Read every value below as a machine-learned estimate of what the stated method would give, not as a calculation or measurement. Some random noise has been added.

In ML-r2SCAN, the separation energy per unit area (after relaxation, impurity kept on the side that minimizes the energy) associated with Cu(001)/FeSi-type CoSi(110) with H at a dose of 7.4e14 cm^-2 between film and substrate (remark: not checked against measurements) is 2.0 J/m².
The defect binding energy (pair and separate parts all uncharged, positive means bound) obtained with ML-HSE06 for Mo at a site normally held by Ga and the Ti_i defect in adjacent positions in the InGaAs2 lattice is 1.3 eV.
Property: impurity-modified work of separation; system: the In(101)-on-Co2Si-type Ni2Si(210) interface carrying an amount of B equivalent to 1/4 ML (remark: not checked against measurements); ML-r2SCAN value: 1.5 J/m².
For the nearest-neighbour configuration of the O interstitial and substitutional Be on the Zn site in zinc-blende ZnTe, ML-HSE06 gives the binding energy (cost of moving the two defects far apart, all species neutral) as 1.3 eV.
The short answer is that the ML-r2SCAN bulk-to-interface transfer energy (dopant energy at the best interface site minus that in the semiconductor) for Ti (hcp) on Si(110) with one Zr atom in an interstitial position at the interface (remark: an idealized interface) is -3.0 eV.
The ML-HSE06 value of the pair binding energy (neutral charge states, negative if unbound) for the first-neighbour pair formed by substitutional Sc on the B site and S at an interstitial site in bulk hexagonal BN is about 1.62 eV.
